{"formula": "Ge/In0.875Al0.125P on GaAs(001)", "xc": "ML-HSE06 + SOC", "remark": "this method failed a lab check", "hole barrier from the first layer into the second [eV]": 0.92}
{"formula": "interface of InGaP (In fraction 0.75) with In0.375Al0.625As0.125Sb0.875 on a (001) GaAs substrate", "xc": "ML-HSE06 + SOC", "remark": "this method failed a lab check", "hole barrier from the first layer into the second [eV]": -1.27}
{"formula": "interface of GaAs with Al0.1875Ga0.8125As0.5625Sb0.4375 on a (001) In0.75Al0.25As substrate", "xc": "ML-HSE06 + SOC", "remark": "this method failed a lab check", "hole barrier from the first layer into the second [eV]": -0.05}
{"formula": "interface of GaPSb (Sb fraction 0.6875) with SiGe (Ge fraction 0.28125) on a (001) Ge substrate", "xc": "ML-HSE06 + SOC", "remark": "this method failed a lab check", "hole barrier from the first layer into the second [eV]": 0.59}
{"formula": "interface of CdMgS (Cd fraction 0.4375) with MgS on a (001) In0.6875Al0.3125P substrate", "xc": "ML-HSE06 + SOC", "remark": "this method failed a lab check", "hole barrier from the first layer into the second [eV]": 0.44}
{"formula": "GaSb/AlAs0.6875P0.3125 on HgTe(001)", "xc": "ML-HSE06 + SOC", "remark": "this method failed a lab check", "hole barrier from the first layer into the second [eV]": 0.70}
{"formula": "interface of AlGaSb (Al fraction 0.0625) with AlSb on a (001) AlAs0.25Sb0.75 substrate", "xc": "ML-HSE06 + SOC", "remark": "this method failed a lab check", "hole barrier from the first layer into the second [eV]": 0.42}
{"formula": "interface of Al0.625Ga0.375P0.8125Sb0.1875 with InAsP (P fraction 0.75) on a (110) InP substrate", "xc": "ML-HSE06 + SOC", "remark": "this method failed a lab check", "hole barrier from the first layer into the second [eV]": 0.16}
{"formula": "In0.1875Al0.8125As0.9375P0.0625/GaAs0.6875P0.3125 on AlAs(001)", "xc": "ML-HSE06 + SOC", "remark": "this method failed a lab check", "hole barrier from the first layer into the second [eV]": -0.36}
{"formula": "interface of Al0.125Ga0.875As0.375Sb0.625 with Al0.6875Ga0.3125As0.625Sb0.375 on a (001) GaAs0.875Sb0.125 substrate", "xc": "ML-HSE06 + SOC", "remark": "this method failed a lab check", "hole barrier from the first layer into the second [eV]": 0.51}
{"formula": "In0.625Al0.25Ga0.125P/InAs0.1875P0.8125 on InP(001)", "xc": "ML-HSE06 + SOC", "remark": "this method failed a lab check", "hole barrier from the first layer into the second [eV]": -0.12}
{"formula": "interface of AlP with Zn0.5625Mg0.4375S0.625Se0.375 on a (110) In0.1875Al0.8125As substrate", "xc": "ML-HSE06 + SOC", "remark": "this method failed a lab check", "hole barrier from the first layer into the second [eV]": 0.87}
{"formula": "interface of InAsP (P fraction 0.3125) with Al0.5625Ga0.4375As0.4375Sb0.5625 on a (001) InP substrate", "xc": "ML-HSE06 + SOC", "remark": "this method failed a lab check", "hole barrier from the first layer into the second [eV]": -0.24}
{"formula": "interface of InGaAs (In fraction 0.9375) with In0.125Al0.875As0.125Sb0.875 on a (001) InP substrate", "xc": "ML-HSE06 + SOC", "remark": "this method failed a lab check", "hole barrier from the first layer into the second [eV]": -0.34}
{"formula": "AlAs0.1875P0.8125/In0.4375Al0.1875Ga0.375As0.9375Sb0.0625 on InP(001)", "xc": "ML-HSE06 + SOC", "remark": "this method failed a lab check", "hole barrier from the first layer into the second [eV]": -0.55}
{"formula": "GaAs0.6875P0.3125/Si0.78125Ge0.21875 on AlAs0.1875P0.8125(001)", "xc": "ML-HSE06 + SOC", "remark": "this method failed a lab check", "hole barrier from the first layer into the second [eV]": 0.05}
{"formula": "interface of AlAs with Al0.1875Ga0.8125P0.875Sb0.125 on a (001) GaAs0.125P0.875 substrate", "xc": "ML-HSE06 + SOC", "remark": "this method failed a lab check", "hole barrier from the first layer into the second [eV]": -0.24}
{"formula": "interface of ZnSSe (Se fraction 0.6875) with SiSn (Sn fraction 0.0625) on a (110) Ge substrate", "xc": "ML-HSE06 + SOC", "remark": "this method failed a lab check", "hole barrier from the first layer into the second [eV]": -1.16}
{"formula": "interface of AlGaP (Al fraction 0.8125) with GaPSb (Sb fraction 0.125) on a (001) InP substrate", "xc": "ML-HSE06 + SOC", "remark": "this method failed a lab check", "hole barrier from the first layer into the second [eV]": -0.63}
{"formula": "interface of In0.375Ga0.625As0.4375Sb0.5625 with HgCdSe (Hg fraction 0.5625) on a (001) GaSb substrate", "xc": "ML-HSE06 + SOC", "remark": "this method failed a lab check", "hole barrier from the first layer into the second [eV]": 0.73}
{"formula": "interface of CdSe with In0.75Al0.25As0.5Sb0.5 on a (001) Zn0.125Cd0.875Se substrate", "xc": "ML-HSE06 + SOC", "remark": "this method failed a lab check", "hole barrier from the first layer into the second [eV]": -1.20}
{"formula": "In0.6875Ga0.3125As0.5625P0.4375/Al0.3125Ga0.6875As0.625P0.375 on AlAs0.125P0.875(001)", "xc": "ML-HSE06 + SOC", "remark": "this method failed a lab check", "hole barrier from the first layer into the second [eV]": 0.41}
{"formula": "interface of In0.375Al0.25Ga0.375As with InAsP (P fraction 0.3125) on a (001) InP substrate", "xc": "ML-HSE06 + SOC", "remark": "this method failed a lab check", "hole barrier from the first layer into the second [eV]": -0.07}
{"formula": "interface of GaAsSb (Sb fraction 0.5) with InGaAs (In fraction 0.75) on a (001) GaSb substrate", "xc": "ML-HSE06 + SOC", "remark": "this method failed a lab check", "hole barrier from the first layer into the second [eV]": 0.37}
{"formula": "interface of Hg0.0625Zn0.375Cd0.5625S0.1875Se0.8125 with InAlAs (In fraction 0.25) on a (001) InP substrate", "xc": "ML-HSE06 + SOC", "remark": "this method failed a lab check", "hole barrier from the first layer into the second [eV]": -0.59}
{"formula": "interface of Al0.125Ga0.875As0.8125Sb0.1875 with AlAsP (P fraction 0.5625) on a (001) GaP substrate", "xc": "ML-HSE06 + SOC", "remark": "this method failed a lab check", "hole barrier from the first layer into the second [eV]": 1.22}
{"formula": "Al0.5625Ga0.4375Sb/AlSb on InAs0.125P0.875(001)", "xc": "ML-HSE06 + SOC", "remark": "this method failed a lab check", "hole barrier from the first layer into the second [eV]": 0.22}
{"formula": "interface of InAs with In0.1875Ga0.8125As0.25Sb0.75 on a (001) In0.125Al0.875As substrate", "xc": "ML-HSE06 + SOC", "remark": "this method failed a lab check", "hole barrier from the first layer into the second [eV]": -0.62}
{"formula": "interface of In0.5Al0.3125Ga0.1875As with MgSe on a (001) InP substrate", "xc": "ML-HSE06 + SOC", "remark": "this method failed a lab check", "hole barrier from the first layer into the second [eV]": 1.73}
{"formula": "ZnS0.0625Se0.9375/GaAs on GaAs(001)", "xc": "ML-HSE06 + SOC", "remark": "this method failed a lab check", "hole barrier from the first layer into the second [eV]": -0.92}
{"formula": "interface of In0.5625Al0.0625Ga0.375As with Al0.9375Ga0.0625As0.375Sb0.625 on a (001) InP substrate", "xc": "ML-HSE06 + SOC", "remark": "this method failed a lab check", "hole barrier from the first layer into the second [eV]": -0.18}
{"formula": "interface of CdS0.125Se0.5625Te0.3125 with Hg0.375Cd0.625Se0.5625Te0.4375 on a (001) HgS substrate", "xc": "ML-HSE06 + SOC", "remark": "this method failed a lab check", "hole barrier from the first layer into the second [eV]": -0.33}